formula  space group  method  remark  result
Ta₄GaP  P4/mcc, No. 124  ML-r2SCAN  -  ρ·λ 21.0 ×10⁻¹⁶ Ω m²
AuPb₂/Si (111)  -  ML-r2SCAN with HSE06 band edges  this method failed a lab check  p-type SBH 0.38 eV